Estimated by a model fitted to DFT

With ML-estimated HSE06, we obtain for a single In atom replacing Al and the H_i defect side by side in sapphire (Al2O3) a Fermi-level-dependent binding energy at mid-gap of 0.15 eV. Calculations on a nearest-neighbor pair of a Cu atom at an interstitial site and interstitial Co in monoclinic HfO2 with ML-estimated HSE06 yield a defect-pair binding energy for Co_i(-1) + Cu_i(-1) → Co_i–Cu_i(-2) of 0.47 eV. Calculations on the Be_Si-Ge_Si complex in 3C-SiC with surrogate HSE06 (remark: shallow levels aren't counted) yield a transition level above valence band (-1/-2) of 1.29 eV. With surrogate r2SCAN, we obtain for interstitial antimony diffusion in CaF2 (space group Fm-3m) (fluorite-type, charge +1) an activation energy for migration of 1.03 eV. Calculations on the C_O-Te_O pair in cubic Sc2O3 (space group Ia-3) with ML-predicted HSE06 (remark: shallow levels aren't counted) yield a location of ε(+4/+2) above the valence band edge of 2.69 eV. With ML-predicted HSE06, we obtain for C on N's site next to interstitial Be in β-Si3N4 a binding energy for C_N(-1) + Be_i(0) → C_N–Be_i(-1) of 0.43 eV. With surrogate r2SCAN, we obtain for Sb(i) carrying total charge 0 in α-quartz SiO2 a migration barrier of 0.54 eV. Calculations on Ag on Sn's site next to Zr on Sn's site in rutile SnO2 (space group P42/mnm) with ML-HSE06 yield a binding energy for Ag_Sn(+1) + Zr_Sn(0) → Ag_Sn–Zr_Sn(+1) of 0.45 eV. Calculations on Y in place of one Mo atom beside a Na_Mo substitution in bulk 2H-MoS2 with surrogate HSE06 yield a binding energy in the neutral charge state of 1.06 eV. With surrogate HSE06, we obtain for Fe on Mg's site next to Ga on Mg's site in rock-salt MgO (remark: shallow levels aren't counted) a transition level above valence band (+3/+2) of 0.17 eV. Calculations on mobile interstitial Cr in charge state +2 in GaAs (space group F-43m) (zinc-blende) with surrogate r2SCAN yield a long-range migration barrier of 0.87 eV. With ML-HSE06, we obtain for the Al_C-Zn_C complex in diamond (C) (remark: shallow levels aren't counted) a ε(+1/0) − E_V of 0.57 eV.